## rhodium diphosphide [P2₁/c, No. 14], silicon-on-phosphorus substitution
ML-HSE06 hybrid DFT results
remark: further charges may be stable
transition level above valence band (0/-1): 0.00 eV

## Au(111) [Fm3̄m] on top of La₂SiO₅(010) [P2₁/c]
ML-r2SCAN+rVV10 with HSE06 band edges results
remark: this method failed a lab check
electron barrier: 3.57 eV